Surrogate-model predictions

cubic RuAl(111)/cubic Ir(111) was studied in ML-estimated r²SCAN+rVV10, where its work per unit area to separate the interface into two free surfaces equals 4.76 J m-2.
cubic CsF(110)/TiO2(101) [I4_1/amd] was studied in ML-estimated r²SCAN+rVV10, where its work per unit area to separate the interface into two free surfaces equals 0.84 J m-2.
hexagonal LiPd(0001)/ε-GaSe(0001) was studied in ML-estimated r²SCAN+rVV10 (remark: this method failed a lab check: work of separation), where its work per unit area to separate the interface into two free surfaces equals 0.94 J m-2.
Within ML-estimated r²SCAN+rVV10, I4/mmm MoSi2(101) on P212121 BeO2H2(001) (remark: this method failed a lab check: work of separation) is found to have a work per unit area to separate the interface into two free surfaces of 0.53 J m-2.